Estimates, from a fitted model

# ML-estimated volume per atom [Å³]; ML-estimated melting temperature [kelvins]; ML-estimated formation enthalpy [eV per atom]; ML-estimated thermal conductivity [W/(cm K)]; ML-estimated hardness [GPa]
H16 Hf1 N7 Se3 (P-1): 10.75 496 -0.27 0.0180 1.1
Ag1 Ca2 Ge3: 22.5 1294 -0.52 0.056 3.9
HoCrN2: 11.25 2419 -1.34 0.068 18
As1 Cl1 F3 Ir1: 18.26 524 -1.32 0.0174 1.7
Pnma Sr3I2O2: 27.1 1435 -2.67 0.0148 1.9
Fe12 Nd2 Sb7: 16.99 1369 -0.29 0.0392 4.7
F3 H5 N2 O1 S1 V6: 9.52 1286 -1.42 0.0327 6.0
CsRhF4: 16.60 955 -2.29 0.0149 3.3
Ag2 Nb3 O11 Se1 (P2_1/c): 13.02 1207 -1.95 0.0109 5.0
NdMoH3C5SN8: 14.44 724 -0.19 0.0237 2.8
Be13 Y1: 9.54 1881 -0.18 0.59 13
InH2C3Se: 15.33 576 0.18 0.0275 2.3
Cs1 Ho1 S4 Sn1 (P2_12_12_1): 29.0 1283 -1.46 0.0089 2.0
Bi2 Cd1 Cl12 Cs4: 32.7 906 -1.67 0.00318 0.9
Hf31 Pt20: 19.10 2330 -0.94 0.065 6.6
Ag1 In1 S4 Sn1: 22.1 1056 -0.56 0.0111 2.4